Machine-learning estimates, not calculations

Crystal; Symmetry; Case; Functional; Remark; Charge-state transition level (1+/0) referenced to the VBM [eV]
4H-SiC; P63mc; H on C's site next to Pt on Si's site; ML-predicted HSE06 hybrid DFT; shallow levels aren't counted; 0.76